Estimates, from a fitted model

For each compound: ML-estimated forbidden gap [electron volts]; ML-estimated compression modulus [GPa]; ML-estimated static dielectric constant; ML-estimated total thermal conductivity [W m⁻¹ K⁻¹]
RbInS1.6Se0.4: 2.94 24 9 1.1
Na2Ni2O3: 2.13 90 9 5.9
AgBi(VS₃)₂: 0.66 49 29 0.79
Rb₂SnI₅.₀₂Cl₀.₉₈: 1.48 11 9 0.40
Cs₂F₆LuNa: 9.82 37 8 1.2
CsNb₂PSe₉.₉₇S₀.₀₃: 1.38 19 11 0.75
tetragonal Rb₂Cd₀.₉₇Zn₀.₀₃SnTe₄ (space group I-42m): 1.30 16 10 0.56
Ca₂MgMoO₆: 2.75 140 20 3.3
Cd4O0.05Se0.95Te3: 1.30 45 11 1.9
Li₀.₁₅Na₀.₈₅AsSe₂: 1.71 22 17 0.77
Sn₀.₆₅Pb₀.₃₅Se: 0.21 51 230 1.1
Bi₁.₈Dy₀.₂S₃: 1.09 44 70 0.61
Ba6Al4Bi14O33: 2.76 59 30 1.0
Ga₀.₂₃In₁.₇₇Se₃: 1.87 34 12 1.1
CsGeAl₀.₃B₂.₇O₇: 5.78 58 6.0 2.5
CrCuGeS₄: 1.12 74 15 1.2